Crystal & Symmetry & System & Functional & Result \\
\hline
Li$_5$NI$_2$ & P4$_2$/m & - & ML-r2SCAN & below-gap reflectance 0.110 \\
OsTe$_2$ & Pa$\bar{3}$ & - & ML-r2SCAN & IR intensity of the most intense mode 610 km/mol \\
CaSb2S4 & C2 & - & ML-r2SCAN+rVV10 shifted to the HSE06 gap & Δn at 589 nm 0.39 \\
MoGaScO$_6$ & P$\bar{6}$c2 & - & ML-r2SCAN & average volume per atom 11.2 A^3/atom \\
TlCuSeO$_5$H & P2$_1$/m & - & ML-r2SCAN+U & Weiss temperature -11 K \\
ScRh$_4$Zr & F$\bar{4}$3m & - & ML-r2SCAN & interband imaginary permittivity ε″ at 5 eV 8.23 \\
La5O4(SeO3)2I3 & C2/m & - & ML-r2SCAN shifted to the HSE06 gap & ideal solar cell efficiency for a 0.5 μm thick absorber with direct absorption only 0.0 % \\
Ru$_3$PbZr$_2$ & Cmmm & - & ML-r2SCAN & Poisson ratio 0.300 \\
AlBiCO & P6$_3$mc & - & ML-r2SCAN & vibrational energy at 0 K 68.0 meV/atom \\
N$_4$H$_8$Br$_2$O & C2/c & - & ML-r2SCAN + SOC & bandgap (r2SCAN, SOC included) 3.52 eV \\
Sn$_2$NiGe$_3$Sb$_2$ & Imm2 & - & ML-r2SCAN & density of states at the Fermi energy 0.261 per eV per atom \\
Zn2NiTa2O8 & C2/c & at 300 K & ML-r2SCAN+U & volumetric specific heat at constant volume 2.81 MJ/(m³ K) \\